Please note that all values here are machine-learned estimates of the indicated method's results, not actual calculations or measurements. Some random noise has been added.

This section concerns Cu at an interstitial site next to substitutional Li on the B site in cubic BN, whose pair stabilization energy (energy saved by combining two neutral defects into a neutral complex) in surrogate HSE06 is 7.5 eV.
In this work, the pair stabilization energy (energy saved by combining two neutral defects into a neutral complex) for the 1NN complex of an empty O lattice site with interstitial C in anatase TiO2 at the surrogate HSE06 level is 2.5 eV.
The surrogate HSE06 binding energy for the nearest-neighbour configuration of the Co-on-Al substitution and the O monovacancy in Al2O3 (C2/m) (remark: all defects neutral) is 1.05 eV.
Note that the surrogate HSE06 neutral binding energy (referenced to the two isolated neutral defects, positive if pairing is favoured) for the Zn vacancy and a single C atom replacing Zn on neighbouring sites in zinc-blende ZnS is about 4.65 eV.
